Surrogate-model predictions

## rutile-type RuO$_2$ (100) on A15 Nb$_3$Au (100)
estimated r²SCAN+rVV10 results
work of separation (WoS): 5.23 J/m^2

## cubic LaRu$_2$ (100) on hexagonal TiSe (10$\bar{1}$0)
estimated r²SCAN+rVV10 results
work of separation (WoS): 2.23 J/m^2

## Fm-3m Fe3Si(100) on C2/m Ni3Sn4(100)
estimated r²SCAN+rVV10 results
work of separation (WoS): 3.81 J/m^2

## Fd-3m ZrW2(110) on P63/mmc K3Bi(0001)
estimated r²SCAN+rVV10 results
remark: this method failed a lab check: work of separation
work of separation (WoS): 1.19 J/m^2